Approximate values from a learned model:

ML-r²SCAN run on amorphous Si-H-Ga-B (31 at.% H, 19 at.% Ga and 15 at.% B, balance Si, 1.949 g/cm3) (remark: a learned potential made the glass) finished: dielectric constant κ (static) = 14
ML-r²SCAN run on amorphous Se-Ge-Sb (24 at.% Ge and 18 at.% Sb, balance Se) (remark: a learned potential made the glass) finished: dielectric constant κ (static) = 18